ML estimates for materials that may not exist (not first-principles results).

[ML-r2SCAN+rVV10 with HSE06 band edges] I4/mcm Zr2Ni(110) on P-3m1 Mg3Sb2(10-11) (remark: this method failed a lab check): electron barrier = 0.03 eV
[ML-HSE06] MgPtO3 (R-3): electronic permittivity = 4.99
[ML-HSE06 on a learned potential's paths] InLaO3 (Pnma), In diffusion via vacancies, ion charge: 3, path: the easiest: migration barrier = 2.23 eV
[an ML model of the study of adsorption in HSE06+D4 (starting from r2SCAN's structures)] YMgAuZn(331) slab (F-43m): adsorption energy of O by HSE06+D4 = -2.30 eV
[ML-r2SCAN+rVV10] film of cubic KBr(100) on orthorhombic Ca2Si(100) (remark: this method failed a lab check): work of separation = 0.42 J/m²
[an ML model of the study of a defect (r2SCAN, against HSE06's band edges)] cubic Na2WO4, H at an interstitial site (H_i) (remark: further charges may be stable): defect's formation energy in mid-gap, under the growth that favours it = 1.50 eV
[ML-r2SCAN with HSE06's shift] glassy arsenic-sulfur (9 at.% As and 91 at.% S) (remark: a learned potential made the glass; this method failed a lab check): predicted Tauc gap = 2.43 eV
[ML-r²SCAN] HfZnAsN(031) slab (Pmmn): ionization energy = 4.51 eV